These calculated values have been blurred a little, so none is exact

## HfZrO4 [Pc], La on Zr's site next to Y on Hf's site, an ordered alloy
approximate HSE06 results
binding energy (positive if they attract) (La_Zr(-1) + Y_Hf(-1) → La_Zr–Y_Hf(-2)): -0.14 eV